Calculated results with some random noise added

Task: estimate the approximate HSE06 hybrid DFT result for Be on Si's site next to Sc on Si's site in 4H-SiC (space group P63mc) (remark: Be_Si–Sc_Si can rearrange into a lower defect).
Answer: acceptor ionization energy (0/−1) 0.62 eV

Task: estimate the approximate HSE06 hybrid DFT result for C on O's site next to interstitial H in monoclinic ZrO2 (space group P21/c).
Answer: charge-state transition level (+3/+1) referenced to the VBM 3.11 eV

Q: What does approximate HSE06 hybrid DFT give for the N–N complex (Nᵢ–Nᵢ) in w-aluminum nitride (remark: the host may rearrange around N_i–N_i(-4); N_i–N_i(-4) may not be converged)?
A: The charge-state transition level (−2/−4) referenced to the VBM is 5.27 eV.

Task: estimate the approximate HSE06 hybrid DFT result for the S–Si complex (SO–SiHf) in m-hafnia (remark: S_O–Si_Hf(+4) has rearranged away from the named sites; a level of S_O–Si_Hf may be missing).
Answer: charge-state transition level (+4/0) referenced to the VBM 2.28 eV

Q: What does approximate HSE06 hybrid DFT give for the B–Ti complex (BMg–TiMg) in rock salt magnesium oxide (remark: B_Mg–Ti_Mg can rearrange into a lower defect)?
A: The acceptor ionization energy (0/−1) is 5.99 eV.

Task: estimate the approximate HSE06 hybrid DFT result for the S–H complex (S_N–Hᵢ) in boron nitride (space group F-43m, cubic) (remark: S_N–H_i(+2) is lower with its parts further apart).
Answer: charge-state transition level (+2/0) referenced to the VBM 2.9 eV

Q: What does approximate HSE06 hybrid DFT give for the Ti–H complex (Ti_Ga–Hᵢ) in β-gallium(III) oxide?
A: The charge-state transition level (+2/+1) referenced to the VBM is 3.43 eV.

Task: estimate the approximate HSE06 hybrid DFT result for a Te vacancy (VTe) in zinc blende ZnTe (remark: v_Te can rearrange into a lower defect).
Answer: charge-state transition level (+2/0) referenced to the VBM 1.36 eV

Task: estimate the approximate HSE06 hybrid DFT result for Sn-site Ca (CaSn) in rutile tin dioxide (space group P4₂/mnm, tetragonal) (remark: the host may rearrange around Ca_Sn(+2)).
Answer: charge-state transition level (+2/+1) referenced to the VBM 0.04 eV

Q: What does approximate HSE06 hybrid DFT give for the Al–B complex (AlC–BC) in cubic diamond (carbon)?
A: The charge-state transition level (−1/−2) referenced to the VBM is 4.21 eV.

Task: estimate the approximate HSE06 hybrid DFT result for the As–B complex (AsSi–BSi) in α-quartz silica (space group P3₂21, trigonal) (remark: the host may rearrange around As_Si–B_Si(-2)).
Answer: charge-state transition level (0/−2) referenced to the VBM 5.3 eV

Q: What does approximate HSE06 hybrid DFT give for the Al–N complex (AlZn–NO) in IGZO (space group P2/m, monoclinic) (ordered mixed crystal) (remark: Al_Zn–N_O(+5) has rearranged away from the named sites; Al_Zn–N_O(+5) may not be converged; the host may rearrange around Al_Zn–N_O(+5))?
A: The charge-state transition level (+5/+1) referenced to the VBM is 0.77 eV.